Machine-learning estimates, not calculations

When Fm-3m RbF(100) on I4/mcm RbN3(001) is calculated with ML-predicted r2SCAN+rVV10, the work of separation per unit area is 0.17 J/m^2.
When tetragonal TiAl$_3$(001) deposited on orthorhombic GeSe(001) is calculated with ML-predicted r2SCAN+rVV10 (remark: this method failed a lab check: work of separation), the work of separation per unit area is 1.6 J/m^2.
When cubic Na(110) deposited on cubic TiIr$_3$(111) is calculated with ML-predicted r2SCAN+rVV10, the work of separation per unit area is 1.62 J/m^2.
We ran ML-predicted r2SCAN+rVV10 on cubic HfIr$_3$(100) deposited on tetragonal Ba$_4$Sb$_2$O(001) (remark: this method failed a lab check: work of separation) and found that its work of separation per unit area is 1.97 J/m^2.
When the interface between Ag(001) and BaO(110) is calculated with ML-predicted r2SCAN+rVV10 (remark: this method failed a lab check: a work of adhesion's change between two substrates), the interface separation energy is 0.92 J/m^2.
When orthorhombic ScSi(010) deposited on rhombohedral CaSnO$_3$(10-14) is calculated with ML-predicted r2SCAN+rVV10 (remark: this method failed a lab check: work of separation), the work of separation per unit area is 2.21 J/m^2.
We ran ML-predicted r2SCAN+rVV10 on cubic CaSe(100) deposited on hexagonal Si$_3$N$_4$(10-10) and found that its work of separation per unit area is 1.23 J/m^2.
When cubic Mg$_2$GeO$_4$(111) deposited on orthorhombic Ag$_2$SO$_4$(001) is calculated with ML-predicted r2SCAN+rVV10, the work of separation per unit area is 1.81 J/m^2.
We ran ML-predicted r2SCAN+rVV10 on Pm-3m Sc3InN(110) on P21/c Ag2SiS3(001) (remark: this method failed a lab check: work of separation) and found that its work of separation per unit area is 2.05 J/m^2.
We ran ML-predicted r2SCAN+rVV10 on hexagonal La(0001) deposited on monoclinic MoO$_2$(010) and found that its work of separation per unit area is 2.98 J/m^2.
When Fm-3m Rh(111) on R-3m BaGeF6(10-10) is calculated with ML-predicted r2SCAN+rVV10 (remark: this method failed a lab check: work of separation), the work of separation per unit area is 0.34 J/m^2.
When cubic HfO$_2$(110) deposited on hexagonal LiNbO$_2$(0001) is calculated with ML-predicted r2SCAN+rVV10, the work of separation per unit area is 1.73 J/m^2.
When R-3m Bi(01-12) on Fm-3m Rh(111) is calculated with ML-predicted r2SCAN+rVV10, the work of separation per unit area is 2.58 J/m^2.
We ran ML-predicted r2SCAN+rVV10 on cubic Rh(111) deposited on tetragonal TiAl(001) and found that its work of separation per unit area is 6.33 J/m^2.
When P63/mmc Co(10-10) on Fm-3m Rh(110) is calculated with ML-predicted r2SCAN+rVV10, the work of separation per unit area is 3.94 J/m^2.
We ran ML-predicted r2SCAN+rVV10 on cubic ZrRh$_3$(110) deposited on cubic Al(110) and found that its work of separation per unit area is 5.88 J/m^2.
When orthorhombic ZrSi(010) deposited on cubic Au(100) is calculated with ML-predicted r2SCAN+rVV10, the work of separation per unit area is 2.8 J/m^2.
We ran ML-predicted r2SCAN+rVV10 on P4/mmm TiAlN2(110) [rock salt (100)] on Pm-3m Ni3Si(110) and found that its work of separation per unit area is 3.03 J/m^2.
We ran ML-predicted r2SCAN+rVV10 on hexagonal MoP(10-10) deposited on cubic TaN(100) and found that its work of separation per unit area is 3.71 J/m^2.
We ran ML-predicted r2SCAN+rVV10 on cubic YZn(110) deposited on cubic InAs(110) (remark: this method failed a lab check: work of separation) and found that its work of separation per unit area is 1.88 J/m^2.
We ran ML-predicted r2SCAN+rVV10 on hexagonal MnAs(10-10) deposited on cubic Fe(110) and found that its work of separation per unit area is 2.57 J/m^2.
When Sr(001) on Si-ended La2SiO5(010) (X1 oxyorthosilicate structure) is calculated with ML-predicted r2SCAN+rVV10 (remark: this method failed a lab check: a work of adhesion's change between two substrates), the interface separation energy is 0.8 J/m^2.
We ran ML-predicted r2SCAN+rVV10 on tetragonal CuInSe$_2$(101) deposited on tetragonal Cu$_2$ZnGeSe$_4$(101) and found that its work of separation per unit area is 1.4 J/m^2.
When trigonal HfS$_2$(0001) deposited on orthorhombic Ba$_2$ZnAs$_2$(110) is calculated with ML-predicted r2SCAN+rVV10, the work of separation per unit area is 0.55 J/m^2.
We ran ML-predicted r2SCAN+rVV10 on Fm-3m NaBr(100) on Pnma PbCl2(100) and found that its work of separation per unit area is 0.19 J/m^2.
When tetragonal AuBr(001) deposited on cubic BaO(100) is calculated with ML-predicted r2SCAN+rVV10, the work of separation per unit area is 0.26 J/m^2.
We ran ML-predicted r2SCAN+rVV10 on Nb(110) on MoC(10−10) (tungsten carbide structure) (remark: this method has passed no lab check, and failed one on pairs that react) and found that its interface separation energy is 5.99 J/m^2.
When hexagonal LaZn$_5$(11-21) deposited on orthorhombic W$_2$C(010) is calculated with ML-predicted r2SCAN+rVV10, the work of separation per unit area is 3.65 J/m^2.
We ran ML-predicted r2SCAN+rVV10 on P-3m1 MgBr2(0001) on Fm-3m BaF2(111) and found that its work of separation per unit area is 0.21 J/m^2.
We ran ML-predicted r2SCAN+rVV10 on hexagonal Ti$_3$AlC$_2$(0001) deposited on tetragonal MoSi$_2$(101) and found that its work of separation per unit area is 4.23 J/m^2.
When F-43m LiAlSi(110) on F-43m GaAs(110) is calculated with ML-predicted r2SCAN+rVV10, the work of separation per unit area is 1.92 J/m^2.
We ran ML-predicted r2SCAN+rVV10 on tetragonal YSi$_2$(101) deposited on W(110) (Im-3m) and found that its work of separation per unit area is 3.82 J/m^2.